{"compound": "amorphous Si73Sr27 oxide", "method": "ML-DFT-r2SCAN", "remark": "a learned potential made the glass", "per-atom formation energy [eV per atom]": -3.03}
{"compound": "Ge27Se16Te57 glass", "method": "ML-DFT-r2SCAN", "remark": "a learned potential made the glass", "static k value": 21.2}
{"compound": "ScPd9In2 (113)", "space_group": "P4/mmm, No. 123", "method": "ML-DFT-PBEsol", "surface energy γ [J/m2]": 1.59}
{"compound": "Mg", "space_group": "I4/mmm", "system": "dilute Ge solute", "method": "ML-DFT-r2SCAN", "solution enthalpy referenced to the pure solute element [eV]": -0.28}
{"compound": "Y2Al3Pd", "space_group": "Pmm2", "method": "ML-DFT-r2SCAN", "predicted band gap [eV]": 0.00}
{"compound": "Ni2CaSnS4", "space_group": "I-4, No. 82", "system": "point defect Sn_Ca, in the growth environment that most promotes this defect", "method": "ML-r2SCAN with HSE06 band edges", "remark": "further charges may be stable", "defect formation energy at mid-gap [eV]": 0.31}
{"compound": "Mn4Al5Sn", "space_group": "P4/nmm, No. 129", "system": "point defect V_Al^{0}, under aluminum-rich conditions", "method": "ML-DFT-r2SCAN", "defect formation energy [eV]": 1.22}
{"compound": "Sb(0001)/SnO2-terminated BaSnO3(001) (cubic perovskite type)", "method": "ML-r2SCAN+rVV10", "remark": "this method failed a lab check", "ideal work of separation [J/m2]": 0.65}
{"compound": "Ba2GeTe4", "space_group": "Ama2, No. 40", "method": "ML-r2SCAN+rVV10", "predicted band gap [eV]": 0.98}
{"compound": "SrCaGe", "space_group": "Pnma, No. 62", "system": "Ca–Sr antisite pair, charge: 0", "method": "ML-DFT-r2SCAN", "antisite pair formation energy (nearby sites) [eV]": 0.38}
{"compound": "Zn4TaSb4", "space_group": "P4_2/nmc, No. 137", "method": "ML-r2SCAN+rVV10", "ΔHf [eV per atom]": 0.03}
{"compound": "Rh2Sb contact to 3C-SiC(001)", "method": "ML-r2SCAN with HSE06 band edges", "remark": "this method failed a lab check", "ΦBn [eV]": 0.78}
{"compound": "La2ZnTiO6", "space_group": "P21/c", "system": "Rh on La's site, in the growth that favours it most", "method": "ML-r2SCAN with HSE06 band edges", "remark": "further charges may be stable", "defect formation energy at mid-gap [eV]": 2.06}
{"compound": "strontium manganate(VI)", "space_group": "I4_1/a, No. 88", "system": "(112) face", "method": "ML-DFT-r2SCAN", "E_vac − EF [eV]": 5.63}
{"compound": "CsLiCdTe2", "space_group": "I-4m2", "method": "ML-DFT-r2SCAN", "electronic contribution to the dielectric constant from r2SCAN": 5.36}
{"compound": "Mg4Ga5CuSi2Se16", "space_group": "P-1, No. 2", "system": "point defect V_Si", "method": "ML-r2SCAN with HSE06 band edges", "remark": "further charges may be stable", "ε(1+/0) − Ev [eV]": 0.54}